{"compound": "Ca2Hf7S16", "space_group": "R3m", "system": "vanadium incorporated on the Hf sublattice", "method": "ML-r2SCAN with HSE06 band edges", "remark": "further charges may be stable", "transition level above valence band (+1/0) [eV]": 0.60}
{"compound": "Ta3Fe5BiSb2As4", "space_group": "P-1", "system": "missing Ta atom", "method": "ML-HSE06", "remark": "further charges may be stable", "transition level above valence band (+1/0) [eV]": 0.44}
{"compound": "SnCd3Te4", "space_group": "Amm2", "system": "Te-on-Cd antisite", "method": "ML-r2SCAN+rVV10 with HSE06 band edges", "remark": "further charges may be stable", "transition level above valence band (+1/0) [eV]": 0.17}
{"compound": "brownmillerite barium indium oxide", "system": "N incorporated on the O sublattice", "method": "ML-HSE06", "remark": "further charges may be stable", "transition level above valence band (+1/0) [eV]": 0.15}
{"compound": "rubidium chloroplatinate (Rb2PtCl6)", "space_group": "Fm-3m", "system": "S incorporated on the Cl sublattice", "method": "ML-HSE06", "remark": "further charges may be stable", "transition level above valence band (+1/0) [eV]": 0.95}
{"compound": "cubic scandium(III) fluoride", "system": "Ni incorporated on the Sc sublattice", "method": "ML-HSE06", "remark": "further charges may be stable", "transition level above valence band (+1/0) [eV]": 1.48}
{"compound": "TaRuSb", "space_group": "F-43m", "system": "interstitial H", "method": "ML-HSE06", "remark": "further charges may be stable", "transition level above valence band (+1/0) [eV]": 1.26}
{"compound": "BeGaBO4", "space_group": "R-3", "system": "B-on-Be antisite", "method": "ML-r2SCAN with HSE06 band edges", "remark": "further charges may be stable", "transition level above valence band (+1/0) [eV]": 5.42}
{"compound": "BiInWO6", "space_group": "P312", "system": "Cr incorporated on the In sublattice", "method": "ML-HSE06", "remark": "further charges may be stable", "transition level above valence band (+1/0) [eV]": 0.40}
{"compound": "Na2ZnTiO4", "space_group": "Pc", "system": "O self-interstitial", "method": "ML-r2SCAN with HSE06 band edges", "remark": "further charges may be stable", "transition level above valence band (+1/0) [eV]": 0.74}
{"compound": "LaBiCu2O2Se2", "space_group": "P4mm", "system": "Ni incorporated on the Cu sublattice", "method": "ML-r2SCAN with HSE06 band edges", "remark": "further charges may be stable", "transition level above valence band (+1/0) [eV]": 0.69}
{"compound": "K3NbS4", "space_group": "P-43m", "system": "Ho on K's site", "method": "ML-HSE06", "remark": "further charges may be stable; 4f levels left out", "transition level above valence band (+1/0) [eV]": 2.75}